Neural-network predictions:

With ML-DFT-r2SCAN, we obtain for ScGa3 (P63/mmc, no. 194) a mean ε2 over 800–2500 nm (interband only, no Drude term) of 49.1.
Calculations on PbAl2O4 (Ama2, no. 40) (at 300 K) with ML-DFT-r2SCAN yield a median relaxation time τ of the heat carriers of 1.73 ps.